Surrogate-model predictions

According to surrogate HSE06, interstitial Cr paired with a N interstitial in m-HfO2 has a binding energy associated with Cr_i(+4) + N_i(+3) → Cr_i–N_i(+7) of -2.15 eV. According to ML-HSE06, the Sb_In-Si_In pair in c-In2O3 has a neutral-state association energy of -0.23 eV. According to ML-estimated HSE06, a complex of magnesium substituting for titanium and zirconium in place of one titanium atom in anatase TiO2 has a fixed-charge binding energy for Mg_Ti(+2) + Zr_Ti(0) → Mg_Ti–Zr_Ti(+2) of 0.05 eV. According to ML-predicted HSE06, Y at a site normally held by Ca with substitutional Sb on the Ca site as its nearest neighbour in fluorite CaF2 has a binding energy of the -2 complex of 1.63 eV. At the estimated HSE06 level, Ga on Al's site next to Zn on Al's site in zinc-blende AlAs in F-43m shows a binding energy (positive if they attract) (between neutral defects) of -0.01 eV. According to ML-estimated HSE06, substitutional Si on the O site in the first coordination shell of the Nb-on-Zr substitution in baddeleyite (ZrO2) has a binding energy for Nb_Zr(+1) + Si_O(+6) → Nb_Zr–Si_O(+7) of -0.59 eV. At the ML-estimated HSE06 level, interstitial F immediately neighbouring Li substituting for Al in α-Al2O3 in R-3c shows a binding energy when E_F lies at mid-gap of -0.47 eV. At the estimated HSE06 level, the 1NN complex of the C-on-O substitution with W on the Sc sublattice in cubic Sc2O3 in Ia-3 shows a binding energy of the +1 complex of 2.73 eV. According to ML-estimated HSE06, substitutional Hf on the O site with the Ba-on-Zr substitution as its nearest neighbour in HfZrO4 in Pc (an ordered alloy) has a pair binding energy (Ba_Zr(-2) + Hf_O(+2) → Ba_Zr–Hf_O(0)) of 1.88 eV. According to ML-HSE06, Ni replacing a C atom paired with O substituting for C in 4H-SiC has a binding energy (attraction positive) for Ni_C(-2) + O_C(0) → Ni_C–O_C(-2) of 1.39 eV. At the surrogate HSE06 level, C on N's site next to Mg on B's site in bulk hexagonal BN shows a pair binding energy (C_N(-1) + Mg_B(-1) → C_N–Mg_B(-2)) of -1.58 eV. At the ML-estimated HSE06 level, Li at a Ga site next to Zr substituting for Ga in wurtzite GaN shows a pair binding energy (Li_Ga(-1) + Zr_Ga(+1) → Li_Ga–Zr_Ga(0)) of 0.74 eV. According to ML-estimated HSE06, Ga on the O sublattice adjacent to substitutional F on the O site in quartz-type GeO2 has a binding energy (positive if they attract) (Fermi level at mid-gap) of 0.43 eV. According to ML-estimated HSE06, the nearest-neighbour configuration of Se on the As sublattice and an empty Ga lattice site in zinc-blende GaAs has a complex binding energy, Se_As(+1) + v_Ga(-2) → Se_As–v_Ga(-1) of 1.17 eV. At the surrogate HSE06 level, Fe on Si's site next to Zr on Si's site in α-quartz SiO2 shows an energy lowering upon pairing, Fe_Si(-1) + Zr_Si(0) → Fe_Si–Zr_Si(-1) of -0.02 eV. At the ML-predicted HSE06 level, hafnium in place of one boron atom next to zirconium substituting for boron in cubic BAs in F-43m shows a binding energy with pair and constituents neutral of -0.11 eV. According to ML-predicted HSE06, Hf on Ge's site next to N on Ge's site in germanium has a reaction energy gain for Hf_Ge(0) + N_Ge(-1) → Hf_Ge–N_Ge(-1) of 1.26 eV. At the ML-HSE06 level, a complex of F substituting for O and a Mo atom occupying a Ga site in beta-Ga2O3 in C2/m shows a binding energy (positive if they attract) (between neutral defects) of 0.07 eV. At the estimated HSE06 level, one Sc atom in place of a host Si atom paired with Al occupying one Si site at nearest-neighbour distance in β-Si3N4 shows a complex binding energy for total charge -2 of -0.74 eV. According to ML-predicted HSE06, a single I atom replacing C as a nearest neighbour of a single B atom replacing C in C in Fd-3m has a binding energy of the pair in charge state -1 of 0.89 eV. At the ML-predicted HSE06 level, a vacancy of Sn next to interstitial Fe in rutile SnO2 in P42/mnm shows a stabilization energy of the pair in v_Sn(0) + Fe_i(+2) → v_Sn–Fe_i(+2) of 3.31 eV. At the surrogate HSE06 level, a Sb_Mo substitution paired with a Se_S substitution in 2H-MoS2 shows a binding energy with the Fermi level at the valence band's top of -0.06 eV. At the ML-HSE06 level, C on Zn's site next to Mg on Zn's site in zinc-blende ZnTe shows a charge-neutral pair binding energy of 0.33 eV. At the ML-estimated HSE06 level, a complex of substitutional C on the N sublattice and Ca at a Si site in orthorhombic Si2N2O shows a neutral binding energy of 1 eV.